ML-r2SCAN+rVV10 gives amorphous Ge-Se-P-In (27 at.% Se, 23 at.% P and 14 at.% In, balance Ge) (remark: a learned potential made the glass) an elastic modulus of 48.5 GPa.
ML-r2SCAN+rVV10 predicts that amorphous Se-Zn (6 at.% Zn, balance Se) (remark: a learned potential made the glass) has an elastic modulus of 13.0 GPa.
ML-r2SCAN+rVV10 predicts that amorphous Zr52Si26Ti12Hf10 oxide (remark: a learned potential made the glass) has an elastic modulus of 113 GPa.
ML-r2SCAN+rVV10 predicts that amorphous yttrium silicon phosphorus zirconium oxide (Si/(Y+Si+P+Zr) = 0.17, P/(Y+Si+P+Zr) = 0.14, Zr/(Y+Si+P+Zr) = 0.1) (remark: a learned potential made the glass) has an elastic modulus of 100 GPa.
ML-r2SCAN+rVV10 predicts that amorphous silicon hafnium aluminum oxide (Hf/(Si+Hf+Al) = 0.15, Al/(Si+Hf+Al) = 0.12) (remark: a learned potential made the glass) has an elastic modulus of 73 GPa.
ML-r2SCAN+rVV10 predicts that amorphous In42Al39Sn10Zn9 oxide (remark: a learned potential made the glass) has an elastic modulus of 121 GPa.
ML-r2SCAN+rVV10 gives amorphous Se-Te-Ge-Sb (31 at.% Te, 18 at.% Ge and 17 at.% Sb, balance Se) (remark: a learned potential made the glass) an elastic modulus of 18.6 GPa.
ML-r2SCAN+rVV10 gives amorphous Te-Sn-Ta (43 at.% Sn and 8 at.% Ta, balance Te) (remark: a learned potential made the glass) an elastic modulus of 27.8 GPa.